Neither calculated nor measured, every value below is a machine-learned model's estimate of what the named method would find. Some random noise has been added.

Note on a barium substitutional on silicon neighboring a cobalt substitutional on germanium in zinc blende SiGe (ordered alloy): binding energy (neutral pair from neutral constituents, isolated defects minus complex) with estimated HSE06 is about 1.6 eV.
Next is an extra Li atom between lattice sites held at the Te4V complex in diamond-cubic germanium, where estimated HSE06 puts the interstitial detachment energy (cost of moving the added interstitial far from the cluster, all species neutral) at 0.4 eV.
The binding energy (positive if bound) for neutral pair from neutral constituents that estimated HSE06 assigns to Mn_Ge-Ta_Ge in Ge is 2.0 eV.
For La(111)/CaF2(110) (fluorite type) with 10.4 atoms/nm² of O between film and substrate (remark: not checked against measurements), the estimated r²SCAN impurity-modified work of separation is 1.1 J/m2.
Within estimated r²SCAN, the interfacial work of separation for CuZn(110) on Zr-terminated Zr2SnC(0001) (211 MAX type) with 7.1e14 atoms/cm² of Mg where the two meet (remark: not checked against measurements) comes to 2.1 J/m2.
For the solute segregation energy (energy with the dopant at its preferred interface site less that with it in the semiconductor) for an extra Fe atom between lattice sites at the PdCu3 (relaxed from COD 5910109)/Si(111) interface (remark: an idealized interface), the estimated r²SCAN value is -1.9 eV.
Estimated relaxed work of separation (impurity left on the energetically preferred surface) for the Au(111)/SrO(001) (rock salt type) stack with 3.8e14 atoms/cm² of Al between the layers (remark: not checked against measurements) (estimated r²SCAN): 1.2 J/m2.
The short answer is that the estimated r²SCAN minimum segregation energy (interface minus semiconductor interior, at the most favourable site) for a single Hf interstitial at the plane of contact between Nb3Sn (relaxed from COD 1523423) and Si(110) (remark: an idealized interface) is -3.4 eV.
When the NbSi2/Ge(110) heterointerface hosting the Au interstitial (remark: an idealized interface) is treated with estimated r²SCAN, the interface segregation energy (lowest-energy interface site minus semiconductor bulk site) is -2.78 eV.
The estimated HSE06 functional places the attachment energy (one extra neutral interstitial joining a neutral cluster, positive if bound) for diamond cubic Si containing an extra H atom between lattice sites attached to the vacancy-dopant cluster Te3V at 3.08 eV.
Within estimated r²SCAN, the segregation energy (energy change on moving the dopant from inside the semiconductor to its most stable interface site) for Zn occupying one Ge site placed at the CaSi-on-Ge(110) interface (remark: an idealized interface) comes to -0.4 eV.
Density functional theory with estimated r²SCAN puts the interfacial segregation energy for interstitial Ag where Pt meets Si(001) (remark: an idealized interface) at -2.4 eV.
The estimated HSE06 result for the pairing energy (neutral defects, > 0 is attractive) of a complex of an As vacancy defect and a P-for-As substitution in zinc-blende gallium arsenide (F-43m) is 0.3 eV.
For the binding energy Eb for neutral pair from neutral constituents (isolated defects minus complex) for Be on Ge's site next to interstitial Zn in diamond-cubic Ge (Fd-3m), the estimated HSE06 value is 2.0 eV.
The predicted relaxed work of separation (impurity left on the energetically preferred surface) for an overlayer of Ta(110) on MgAl2O4(001) (spinel type) with 4.6 N atoms per square nanometre at the buried interface (remark: this method failed a lab check: a work of adhesion's change between two substrates), using estimated r2SCAN+rVV10, is 0.7 J/m2.
